Estimates, from a fitted model

# ML-estimated band gap [electron volts]; ML-estimated bulk modulus [GPa]
zirconium silver tin selenide Zr3Ag4Sn5Se15, 0.88 44.4
H9RhN3Br3, 2.44 18.1
ZrBi3SbO9, 2.80 94
Mn0.1Ni0.9O, 3.71 191
rubidium magnesium bromide RbMgBr3, 6.33 18.4
ordered Rb1.5Li1.5Gd3GeSe7, 1.98 38.3
cesium niobium tungsten sulfide CsNbWS6, 1.70 19.1
KIn(SiO3)2, 5.25 86
lanthanum bismuth sulfide LaBiS3, 0.97 60
indium gallium nitride In0.92Ga0.08N, 1.08 134
BaSiCu1.8Se4Pt0.2, 2.22 53
Zn1.2Mg0.8GeS4, 3.01 52
CsCa1.8Ba0.2Nb3O10, 3.49 89
Rb2In17Te2S19, 1.77 33.8
barium lanthanum palladium oxide BaLa2Pd3O10, 1.36 139
K6Nb3Ag3As4Se18, 1.47 22.3
GePPt, 0.78 175
Ni4P6SN12, 3.12 148
KCa0.3Mg0.7I3, 4.39 15.8
Ag0.65Sb0.0225Bi0.4275I2, 1.65 15.5
InBi2P2HO10, 3.56 76
Cs3Bi1.32Sb0.68Br9, 2.42 13.6
AgAs2, 0.76 65
nickel iron selenide Ni0.27Fe0.73Se, 0.66 54
Ca6In2Si3S15, 3.27 49.2
barium rhenium manganese hydride BaRe0.98Mn0.02H9, 3.25 24.1
Gd4F3BrO4, 5.90 106
holmium scandium nickel antimonide HoSc0.05Ni0.95Sb, 0.17 98
H4IrNCl6, 2.55 14.7
zirconium hafnium iron selenide Zr0.7Hf0.3Fe0.17Se2, 0.39 48.3
CsZr1.4S0.6O6, 5.00 76
Na3Sb2I6Br3Cl16, 1.72 11.1